Rough figures, taken from calculations and perturbed at random.

The predicted metastable transition level above valence band (-1/-2) for the Ca-vacancy pair (Ca_Ga–Vac_Ga) in β-gallium(III) oxide (remark: Ca_Ga–v_Ga can rearrange into a lower defect), using approximate HSE06, is 2.33 eV.
Approximate HSE06 | the vacancy-H pair (Vac_Zr–H_i) in monoclinic zirconium dioxide (remark: the host may rearrange around v_Zr–H_i(0)) | metastable transition level above valence band (0/-1) | about 2.05 eV
Method: approximate HSE06; property: metastable transition level above valence band (+7/+6); structure: C on O's site next to F on O's site in monoclinic ZrO2 (P21/c) (remark: C_O–F_O(+7) may not be converged); value: 3.0 eV.
Note that the approximate HSE06 metastable transition level above valence band (+2/+1) for the F-N pair (F_O–N_O) in monoclinic ordered Hf0.5Zr0.5O2 (#7, ordered mixed crystal) is 1.5 eV.
System: the Ga-vacancy pair (Ga_Cd–Vac_Te) in zincblende cadmium telluride (#216); functional: approximate HSE06; metastable transition level above valence band (0/-1): 1.5 eV.
For the Hf-P pair (Hf_Si–P_Si) in quartz (silicon dioxide) (#154) (remark: Hf_Si–P_Si(-1) has rearranged away from the named sites; the host may rearrange around Hf_Si–P_Si(-1)), the metastable transition level above valence band (0/-1) at the approximate r2SCAN level of theory is about 3.4 eV.
Modelling the As-vacancy pair (As_Ge–Vac_O) in rutile germania with approximate r2SCAN, one finds that the metastable transition level above valence band (+1/0) is 3.3 eV.
Property: metastable transition level above valence band (+1/0); system: interstitial H in zincblende Si0.5Ge0.5 (ordered mixed crystal); approximate r2SCAN value: about 0.82 eV.
Our approximate r2SCAN estimate of the metastable transition level above valence band (+1/0) for the Sn-H pair (Sn_Ge–H_i) in diamond-cubic germanium is about 0.1 eV.
Density functional theory with approximate r2SCAN puts the metastable transition level above valence band (0/-1) for the F-vacancy pair (F_O–Vac_Y) in cubic yttria at about 1.0 eV.
The predicted metastable transition level above valence band (+2/+1) for interstitial O next to interstitial O in β-Ga2O3 (C2/m), using approximate PBE0, is 2.09 eV.
For a system consisting of the vacancy-vacancy pair (Vac_Te–Vac_Te) in zincblende cadmium telluride (#216), the approximate HSE06 metastable transition level above valence band (+1/0) is 1.02 eV.
If approximate HSE06 is used for interstitial H in h-boron nitride, the resulting metastable transition level above valence band (0/-1) is 2.3 eV.
